amorphous Zn66Al19Ag15 oxide by ML-r²SCAN+rVV10 (remark: a learned potential made the glass) → average bond length d_avg 2.025 Å
ordered Ta1.5Nb0.5NiO6 in Cmme by ML-DFT (r2SCAN) → hole density-of-states effective mass 2.67 m_0
C8H4CuN4MnS4 in P42/mmc, absolute temperature 300 K by ML-r²SCAN+rVV10 → lattice thermal conductivity of a polycrystal with 100 nm grains 1.03 W/mK
Mg14NiSn16SiP32 in P1, carbon interstitial (C_i) by ML-r²SCAN, against HSE06's band edges → deepest defect level measured from the nearest band edge 0.60 eV
Cs2PtH2 in I4/mmm by ML-r²SCAN+rVV10 shifted to the HSE06 gap → n_∞ 2.11
Al4Pt2AgAu in R-3m by ML-DFT (r2SCAN) → Im ε_inter at ħω = 0.5 eV 52
Si0.75Ge0.125Sn0.125/Si0.5Ge0.5 on Si(110) by ML-HSE06+SOC → estimated bandgap of Si0.75Ge0.125Sn0.125 0.380 eV
C15H17VO2S in P-1 by ML-r²SCAN+SOC → spin-splitting energy ΔE (CB) 0.0 meV
SrPH19C23O8 in C2 by ML-DFT (r2SCAN) → band gap E_g neglecting spin-orbit coupling (r2SCAN) 3.66 eV
CdSe in Ima2 by ML-r²SCAN+rVV10 → atomisation energy per atom 2.67 eV atom⁻¹
RbP (rubidium monophosphide) in P21/c by ML-DFT (r2SCAN) → phonon free energy at 298 K -43 meV atom⁻¹
Pm-3m Pd3Sn(111)/P4/mmm CuAu(101) interface by ML-r²SCAN+rVV10 → Φ(Pd3Sn) − Φ(CuAu) -0.30 eV
ordered Zn0.5Cd0.5Cr2Se4 in F-43m by ML-r²SCAN and HSE06 → longitudinal e_max 0.06 C/m²
Th2TiCrFe7Mo6 in P4/mmm by ML-DFT (r2SCAN) → total DOS at the Fermi energy calculated with SOC 0.76 per eV per atom
RbTaCl6 in C2/c by ML-hybrid DFT (HSE06) → estimated spin-orbit-corrected direct band-gap energy 3.92 eV
TaBaIn in Pc by ML-DFT (r2SCAN) → cohesion energy calculated with SO coupling 4.03 eV atom⁻¹
film of Pnma TiSi(210) on Fm-3m NaCl(100) by ML-r²SCAN+rVV10 with HSE06 band edges (remark: this method failed a lab check) → p-type Schottky barrier height 4.25 eV
amorphous 56Ga2O3–38La2O3–6Ta2O5 (mol%) by ML-r²SCAN+rVV10 (remark: a learned potential made the glass) → average cation CN 5.48
InSbO4 (indium antimonate) in Pnc2 by ML-DFT (r2SCAN) → phonon free energy at 1000 K -196 meV atom⁻¹
Na4ZnGe2Se6(001) surface in C2 by ML-DFT (r2SCAN) → estimated E_g(surface) 2.26 eV
Sc5SnPt2O10 in I4/mmm by ML-DFT (r2SCAN) → Im ε_inter at ħω = 1.5 eV 0.87
Na7Si2I3O6 in I4/mmm by ML-r²SCAN shifted to the HSE06 gap → estimated onset energy in excess of the band gap E_g 0.280 eV
Y2ZnGa4Ir2Pt4 in P4mm by ML-DFT (r2SCAN) → reflectivity for light of wavelength 650 nm 58.6 %
BaSb2F12 (barium hexafluoroantimonate) in P-1, oxygen-on-fluorine substitution (O_F), under the most favorable growth conditions for the defect by ML-r²SCAN+rVV10 with HSE06 band edges (remark: further charges may be stable) → defect formation energy ΔH_D,q (q = +2, E_F = E_V) -0.80 eV